formula	symmetry	case	functional	remark	result
Ca5Si3/GaN(000-1)	-	-	ML-r2SCAN with HSE06 band edges	this method failed a lab check	n-type barrier height 1.3 eV
Ag2Zn3Ca4	C2/m	-	ML-DFT (r2SCAN)	-	modulus of rigidity 15 GPa
KPt3Zn2	P6/mmm	(10-11) surface	ML-DFT (r2SCAN)	-	work function Φ 3.9 eV
Al2Ga2GeSb2Te	P222	-	ML-r2SCAN+rVV10 and HSE06	-	static dielectric constant 13